A fitted model's guesses for possibly hypothetical materials (not simulated directly)

[ML-r2SCAN+rVV10 with HSE06 band edges] TiN(001) on HfO2(−111) (baddeleyite structure): ΦBn = 1.28 eV
[ML-r2SCAN+rVV10 with HSE06 band edges] α-cristobalite-type SiO2 (001)–Cu (111) interface: ΦBn = 3.45 eV
[ML-r2SCAN+rVV10 with HSE06 band edges] BaO (110)–Cr (110) interface: ΦBn = -0.07 eV
[ML-r2SCAN+rVV10 with HSE06 band edges] Na2O (110)–W (110) interface: ΦBn = 0.03 eV
[ML-r2SCAN+rVV10 with HSE06 band edges] Ca-terminated CaSnO3 (010)–Sn (100) interface: ΦBn = 0.41 eV
[ML-r2SCAN+rVV10 with HSE06 band edges] ZnWO4 (010)–Al3Sc (111) interface: ΦBn = 0.32 eV
[ML-r2SCAN+rVV10 with HSE06 band edges] WO3 (010)–Ni (001) interface: ΦBn = -0.02 eV
[ML-r2SCAN+rVV10 with HSE06 band edges] CuPd(110) on HfO2(111) (baddeleyite structure): ΦBn = 2.16 eV
[ML-r2SCAN+rVV10 with HSE06 band edges] Sr-terminated SrHfO3 (101)–Rh (111) interface: ΦBn = 2.91 eV
[ML-r2SCAN+rVV10 with HSE06 band edges] rutile-type TiO2 (110)–Pd (001) interface: ΦBn = 0.67 eV
[ML-r2SCAN+rVV10 with HSE06 band edges] Rh(001) on Hf-ended SrHfO3(010) (orthorhombic perovskite structure): ΦBn = 2.93 eV
[ML-r2SCAN+rVV10 with HSE06 band edges] MgAl2O4 (001)–Os (0001) interface: ΦBn = 3.67 eV
[ML-r2SCAN+rVV10 with HSE06 band edges] tetragonal zirconia-type ZrO2 (101)–Al (111) interface: ΦBn = 1.24 eV
[ML-r2SCAN+rVV10 with HSE06 band edges] Mo(110) on Sn-ended CaSnO3(010) (orthorhombic perovskite structure): ΦBn = 0.72 eV
[ML-r2SCAN+rVV10 with HSE06 band edges] ZnO (11−20)–Ga (010) interface: ΦBn = -0.11 eV
[ML-r2SCAN+rVV10 with HSE06 band edges] CuPd(110) on SrMoO4(001) (scheelite structure): ΦBn = 1.20 eV